Approximate values from a learned model for known or invented materials (not first-principles results).

[ML-HSE06, on the structure from r2SCAN+rVV10] monoclinic Ga2TlCl3 (space group P21/m, no. 11): electronic permittivity in HSE06 = 5.3
[ML-HSE06, on the structure from r2SCAN+U] monoclinic PuBa2Cs3O6 (space group C2/m, no. 12): electronic permittivity = 3.6
[ML-HSE06] orthorhombic Hg2CaTe2SO9 (space group Pmn21, no. 31): electronic permittivity = 3.7
[ML-HSE06] triclinic MgGe2B2O8 (space group P-1, no. 2): electronic permittivity = 3.2
[ML-r2SCAN+U and HSE06] trigonal WTi2O6 (space group P-31m, no. 162): electronic permittivity = 8.0
[ML-r2SCAN] hexagonal TlNpO5C (space group P63/mmc, no. 194): electronic permittivity = 3.6
[ML-HSE06] monoclinic ScSrF5 (space group P21/c, no. 14): electronic permittivity = 2.3
[ML-r2SCAN] monoclinic CrPSe3S (space group C2/m, no. 12): electronic permittivity by r2SCAN = 8